Within ML-r2SCAN, rhombohedral Sr7Ru4O15Cl2 (R-3m) is found to have a Debye temperature of 365 K.

Within ML-r2SCAN, tetragonal YBi4Pd5 (P4/mmm) is found to have a Debye temperature of 167 K.

Within ML-r2SCAN, TiNb3Ga2C2 (P3m1) is found to have a Debye temperature of 544 K.

Within ML-r2SCAN+rVV10, BaMg3Cu6Sn4Te15 (P-1) is found to have a Debye temperature of 189 K.

Within ML-r2SCAN, orthorhombic Ba3Ga2GeSi (Imm2) is found to have a Debye temperature of 233 K.

Within ML-r2SCAN, Y2CoAuC (P4/mmm) is found to have a Debye temperature of 341 K.

Within ML-r2SCAN, cubic UCo2Sn (Fm-3m) is found to have a Debye temperature of 312 K.

hexagonal CaNi4As (P6/mmm) was studied in ML-r2SCAN, where its Debye temperature equals 399 K.

rhombohedral Nb7C3N5 (R3) was studied in ML-r2SCAN, where its Debye temperature equals 729 K.

rhombohedral Zn2MgF6 (R3) was studied in ML-r2SCAN+U, where its Debye temperature equals 420 K.

Ca7Zn (Fm-3m) was studied in ML-r2SCAN, where its Debye temperature equals 218 K.

tetragonal NpBiTe (P4/nmm) was studied in ML-r2SCAN+rVV10, where its Debye temperature equals 191 K.

Within ML-r2SCAN, orthorhombic Cs2SbO2(VO4) (Pnma) is found to have a Debye temperature of 231 K.

Within ML-r2SCAN, KNaLa2TiVO8 (P4mm) is found to have a Debye temperature of 450 K.

Within ML-r2SCAN, monoclinic Y3Mg2Zn16AgPd3 (P21/m) is found to have a Debye temperature of 279 K.

Sc2IrV9 (P4/mmm) was studied in ML-r2SCAN, where its Debye temperature equals 406 K.

Within ML-r2SCAN+rVV10, tetragonal Fr2Na3Se2Cl10 (I4/m) is found to have a Debye temperature of 169 K.

Ti5MoAl2 (Amm2) was studied in ML-r2SCAN, where its Debye temperature equals 467 K.

Within ML-r2SCAN, orthorhombic AgSeCN (Pnma) is found to have a Debye temperature of 148 K.

Within ML-r2SCAN, tetragonal CaIr4Ga2Ge4 (I-42m) is found to have a Debye temperature of 373 K.

tetragonal LiBeAs (P4/nmm) was studied in ML-r2SCAN, where its Debye temperature equals 458 K.

monoclinic CrS2IO8 (C2/m) was studied in ML-r2SCAN+U, where its Debye temperature equals 375 K.

orthorhombic lithium titanyl arsenate (LiTiO(AsO4)) (Pnma) was studied in ML-r2SCAN, where its Debye temperature equals 562 K.

Within ML-r2SCAN, monoclinic BaMgGeS4 (P21/m) is found to have a Debye temperature of 267 K.

Within ML-r2SCAN, rhombohedral CaB2SeO6 (R-3) is found to have a Debye temperature of 586 K.

triclinic BaAu2SiSeS3 (P1) was studied in ML-r2SCAN+rVV10, where its Debye temperature equals 159 K.

Within ML-r2SCAN, rhombohedral MgPd4Al3 (R3) is found to have a Debye temperature of 355 K.

Within ML-r2SCAN+rVV10, Co2Bi3Sb3 (Pnma) is found to have a Debye temperature of 207 K.

monoclinic Ti2PtSe6 (C2/m) was studied in ML-r2SCAN+rVV10, where its Debye temperature equals 203 K.

LaYMn3 (Cmcm) was studied in ML-r2SCAN, where its Debye temperature equals 242 K.

tetragonal LaPdTh2 (I4mm) was studied in ML-r2SCAN, where its Debye temperature equals 166 K.

tetragonal ordered Y4Sn0.5Si2.5 (I-4) was studied in ML-r2SCAN, where its Debye temperature equals 345 K.